Approximate values: calculated results with some random noise added.

If you need the VBO (ZrO₂ − BeAl₂O₄) for the ZrO₂(100) [P4₂/nmc]/BeAl₂O₄(101) [Pnma] interface, approximate r2SCAN+rVV10 with HSE06 band edges gives about 0.8 eV.
Note on the LaAlO₃(011̄2) [R3̄c]/SrZnF₄(001) [I4₁/a] interface: VBO (LaAlO₃ − SrZnF₄) with approximate r2SCAN+rVV10 with HSE06 band edges is 4.7 eV.
The table lists the approximate r2SCAN+rVV10 with HSE06 band edges VBO (KSmS₂ − SrBi₂O₄) for the KSmS₂(101̄4) [R3̄m]/SrBi₂O₄(100) [C2/m] interface (remark: 4f levels left out) as about 0.90 eV.
In this work, the VBO (GeO₂ − InS) for the GeO₂(100) [P4₂/mnm]/InS(010) [Pnnm] interface at the approximate r2SCAN+rVV10 with HSE06 band edges level is -2.5 eV.
The value we adopt for the approximate r2SCAN+rVV10 with HSE06 band edges VBO (BeO − Te) of the BeO(112̄0) [P6₃mc]/Te(101̄0) [P3₁21] interface is -3.72 eV.
We consider Fm-3m SrO(100) on Fddd Sc2S3(001), for which the approximate r2SCAN+rVV10 with HSE06 band edges VBO (SrO − Sc₂S₃) is -0.88 eV.
For the ScNbO₄(110) [P2/c]/GeTe(112̄0) [R3m] interface, the VBO (ScNbO₄ − GeTe) at the approximate r2SCAN+rVV10 with HSE06 band edges level of theory is -4.0 eV.
The VBO (Ba₂ZnN₂ − Nd₂O₂S) that approximate r2SCAN+rVV10 with HSE06 band edges assigns to the Ba₂ZnN₂(101) [I4/mmm]/Nd₂O₂S(0001) [P3̄m1] interface (remark: 4f levels left out) is 0.61 eV.
Our approximate r2SCAN+rVV10 with HSE06 band edges estimate of the VBO (Ge₄As₂Te₇ − PbTe) for the Ge₄As₂Te₇(0001) [R3̄m]/PbTe(111) [Fm3̄m] interface is -0.5 eV.
The VBO (SrZrN₂ − InSe) for R-3m SrZrN2(10-14) on R3m InSe(0001), according to approximate r2SCAN+rVV10 with HSE06 band edges, is 0.66 eV.
What does approximate r2SCAN+rVV10 with HSE06 band edges give for the VBO (MgCl₂ − InN) of the MgCl₂(0001) [P3̄m1]/InN(0001)A [P6₃mc] interface? about -1.18 eV.
